Machine-learning estimates, not calculations

Mo<sub>2</sub>N(001) [I4<sub>1</sub>/amd]/TiRu(110) [Pm-3m]
functional: ML-r2SCAN+rVV10
interfacial work of separation: 4.15 J/m^2

P63/mcm Hf5Ge3(0001) on R-3m NaLuS2(0001)
functional: ML-r2SCAN+rVV10
remark: this method failed a lab check: work of separation
interfacial work of separation: 1.25 J/m^2

ZrPtGe(100) [Pnma]/ZrIr<sub>3</sub>(100) [Pm-3m]
functional: ML-r2SCAN+rVV10
interfacial work of separation: 5.47 J/m^2

P6322 Ni3N(0001) on Im-3m Nb(110)
functional: ML-r2SCAN+rVV10
interfacial work of separation: 5.44 J/m^2

Ti(10-10) [P6<sub>3</sub>/mmc]/KCl(100) [Fm-3m]
functional: ML-r2SCAN+rVV10
remark: this method failed a lab check: work of separation
interfacial work of separation: 0.83 J/m^2

YPt<sub>2</sub>(110) [Fd-3m]/Si<sub>3</sub>N<sub>4</sub>(10-10) [P31c]
functional: ML-r2SCAN+rVV10
remark: this method failed a lab check: work of separation
interfacial work of separation: 3.45 J/m^2

P4/mmm PdHg(101) on R-3c Ga2O3(10-11)
functional: ML-r2SCAN+rVV10
remark: this method failed a lab check: work of separation
interfacial work of separation: 1.12 J/m^2

Nb<sub>2</sub>GaC(0001) [P6<sub>3</sub>/mmc]/MoP(10-10) [P-6m2]
functional: ML-r2SCAN+rVV10
interfacial work of separation: 4.61 J/m^2

NiB(111) [Cmcm]/Co<sub>2</sub>FeAl(100) [Fm-3m]
functional: ML-r2SCAN+rVV10
interfacial work of separation: 4.72 J/m^2

Fm-3m NaF(100) on Fm-3m CaO(100)
functional: ML-r2SCAN+rVV10
interfacial work of separation: 0.31 J/m^2

ZnO(11-20) [P6<sub>3</sub>mc]/TmOI(001) [P4/nmm]
functional: ML-r2SCAN+rVV10
interfacial work of separation: 0.46 J/m^2

YP(100) [Fm-3m]/ZnF<sub>2</sub>(110) [P4<sub>2</sub>/mnm]
functional: ML-r2SCAN+rVV10
remark: this method failed a lab check: work of separation
interfacial work of separation: 0.85 J/m^2

TiAl(101)/OsB<sub>2</sub>(110) interface
functional: ML-r2SCAN+rVV10
remark: this method has passed no lab check, and failed one on pairs that react
interfacial work of separation: 4.27 J/m^2

Ru<sub>7</sub>B<sub>3</sub>(11-20) [P6<sub>3</sub>mc]/Nb(110) [Im-3m]
functional: ML-r2SCAN+rVV10
interfacial work of separation: 5.9 J/m^2

HoRh (111) (Pm-3m) on top of Ag2BaSnSe4 (010) (I222)
functional: ML-r2SCAN+rVV10
remark: this method failed a lab check: work of separation
interfacial work of separation: 2.21 J/m^2

MgCu<sub>2</sub>(110) [Fd-3m]/Na(110) [Im-3m]
functional: ML-r2SCAN+rVV10
interfacial work of separation: 1.32 J/m^2

Mo<sub>3</sub>B<sub>2</sub>(100) [P4/mbm]/Cu<sub>2</sub>CdSnTe<sub>4</sub>(001) [I-42m]
functional: ML-r2SCAN+rVV10
remark: this method failed a lab check: work of separation
interfacial work of separation: 2.52 J/m^2

I4/mmm Pt2Si(101) on I41/amd CaCrO4(110)
functional: ML-r2SCAN+rVV10
remark: this method failed a lab check: work of separation
interfacial work of separation: 0.64 J/m^2

Sc<sub>3</sub>InN(100) [Pm-3m]/Ni<sub>3</sub>C(10-14) [R-3c]
functional: ML-r2SCAN+rVV10
interfacial work of separation: 3.73 J/m^2

Ba<sub>3</sub>In<sub>2</sub>O<sub>6</sub>(001) [I4/mmm]/CdS(10-10) [P6<sub>3</sub>mc]
functional: ML-r2SCAN+rVV10
interfacial work of separation: 0.72 J/m^2

Pmmn Cu3Ge(001) on Pmmn RuB2(110)
functional: ML-r2SCAN+rVV10
interfacial work of separation: 2.85 J/m^2

V<sub>8</sub>N(100) [P4<sub>2</sub>/mnm]/Pt(110) [Fm-3m]
functional: ML-r2SCAN+rVV10
interfacial work of separation: 5.87 J/m^2

Ag<sub>2</sub>F(01-11) [P-3m1]/Ni<sub>2</sub>Si(001) [Pnma]
functional: ML-r2SCAN+rVV10
interfacial work of separation: 1.95 J/m^2

SrTl(111) [Pm-3m]/TiSb<sub>2</sub>(110) [I4/mcm]
functional: ML-r2SCAN+rVV10
interfacial work of separation: 1.72 J/m^2

NaCl(110) [Fm-3m]/BaSrTi<sub>2</sub>O<sub>6</sub>(100) [I4mm] [perovskite (110)]
functional: ML-r2SCAN+rVV10
interfacial work of separation: 0.64 J/m^2

Pd(111)/V-terminated V<sub>3</sub>Si(001) interface
functional: ML-r2SCAN+rVV10
remark: this method has passed no lab check, and failed one on pairs that react
interfacial work of separation: 4.4 J/m^2

P6/mmm ZrB2(0001) on F-43m GaSb(111)A
functional: ML-r2SCAN+rVV10
remark: this method failed a lab check: work of separation
interfacial work of separation: 2.72 J/m^2

P4/mmm NbRu(101) on Im-3m K(110)
functional: ML-r2SCAN+rVV10
interfacial work of separation: 1.15 J/m^2

FeNi(101) [P4/mmm]/TaSi<sub>2</sub>(10-10) [P6<sub>4</sub>22]
functional: ML-r2SCAN+rVV10
interfacial work of separation: 3.96 J/m^2

La(100) [Fm-3m]/NbAs<sub>2</sub>(20-1) [C2/m]
functional: ML-r2SCAN+rVV10
interfacial work of separation: 2.93 J/m^2

BaSnF6 (01-12) (R-3) on top of LaSb5O12 (10-14) (R-3m)
functional: ML-r2SCAN+rVV10
interfacial work of separation: 0.74 J/m^2

Cmcm V2B3(010) on Pa-3 ZnSe2(110)
functional: ML-r2SCAN+rVV10
remark: this method failed a lab check: work of separation
interfacial work of separation: 2.96 J/m^2